Rough figures, taken from calculations and perturbed at random.

Evaluating the E_seg (relative to bulk Al0.25Ga0.75N) for P in place of N at the interface of Al0.25Ga0.75N on GaN(0001) (2.85×10¹⁴ per cm²) with approximate HSE06 gives about -0.29 eV.
Entry for Cu in an interfacial interstitial site of the Si0.5Ge0.5/Ge(001) heterostructure (at a coverage of 1.55 × 10¹⁴ atoms cm⁻²) (remark: another sort of site lies lower; the alloy is an ordered stand-in): approximate HSE06 E_seg (relative to bulk Si0.5Ge0.5) = about 0.00 eV.
The approximate HSE06 value of the interface segregation energy E_seg with respect to bulk Si for Pb substituting for Ge or Si at the Ge/Si(110) heterointerface (at a coverage of 1.59 × 10¹⁴ atoms cm⁻²) is 0.03 eV.
Checked the approximate HSE06 E_seg (relative to bulk GaAs) for O replacing As at the interface between Al0.25Ga0.75As and the GaAs(001) substrate (at a coverage of 1.56 × 10¹⁴ atoms cm⁻²) and got about -0.58 eV.
Q: What is the approximate r2SCAN interface segregation energy E_seg with respect to bulk Si for the Si0.5Ge0.5/Si(001) heterojunction with Pb on an interfacial Ge or Si site (at a coverage of 0.84 × 10¹⁴ atoms cm⁻²) (remark: the alloy is an ordered stand-in)? A: -0.01 eV.
According to approximate r2SCAN, the E_seg (relative to bulk Si0.75Ge0.25) for Se substituting for Ge or Si at the Si/Si0.75Ge0.25(001) interface (at a coverage of 1.66 × 10¹⁴ atoms cm⁻²) (remark: the alloy is an ordered stand-in) equals -0.02 eV.
The table lists the approximate r2SCAN E_seg (relative to bulk Al0.25Ga0.75N) for O replacing N at the interface between Al0.25Ga0.75N and the GaN(0001) substrate (at a coverage of 2.85 × 10¹⁴ atoms cm⁻²) as 0.0 eV.
The value we adopt for the approximate r2SCAN E_seg (relative to bulk GaAs) of C replacing As or P at the interface of In0.5Ga0.5P grown on GaAs(001) (at a coverage of 1.56 × 10¹⁴ atoms cm⁻²) is about 0.0 eV.
Based on approximate r2SCAN, the E_seg (relative to bulk Si0.5Ge0.5) for Mg substituting for Ge or Si at the interface between Si0.5Ge0.5 and the Ge(001) substrate (at a coverage of 1.55 × 10¹⁴ atoms cm⁻²) (remark: the alloy is an ordered stand-in) is estimated at about -0.40 eV.
For reference, the approximate HSE06 E_seg (relative to bulk GaAs) for an interstitial hydrogen atom at the interface of In0.5Ga0.5P grown on (001)-oriented GaAs (at a coverage of 1.56 × 10¹⁴ atoms cm⁻²) is -0.19 eV.
The entry for Se substituting for Ge or Si at the Ge/Si(111) heterointerface (at a coverage of 1.95 × 10¹⁴ atoms cm⁻²) records the approximate HSE06 interface segregation energy E_seg with respect to bulk Si as about 0.05 eV.
Turning to As replacing N at the interface between Al0.25Ga0.75N and the GaN(0001) substrate (at a coverage of 2.85 × 10¹⁴ atoms cm⁻²), the approximate r2SCAN E_seg (relative to bulk GaN) amounts to about -0.01 eV.
Entry for an interstitial fluorine atom at the interface of AlAs grown on (001)-oriented GaAs (at a coverage of 1.56 × 10¹⁴ atoms cm⁻²): approximate HSE06 E_seg (relative to bulk AlAs) = about -0.1 eV.
Approximate r2SCAN puts the interface segregation energy E_seg with respect to bulk Si for the Si0.5Ge0.5/Si(001) heterojunction with S on an interfacial Ge or Si site (at a coverage of 1.69 × 10¹⁴ atoms cm⁻²) (remark: the alloy is an ordered stand-in) at 0.02 eV.
Within approximate r2SCAN, the E_seg (relative to bulk Si0.5Ge0.5) for Cu in an interfacial interstitial site of the Si0.5Ge0.5/Si(001) heterostructure (at a coverage of 1.69 × 10¹⁴ atoms cm⁻²) (remark: another sort of site lies lower; the alloy is an ordered stand-in) comes to about -0.3 eV.
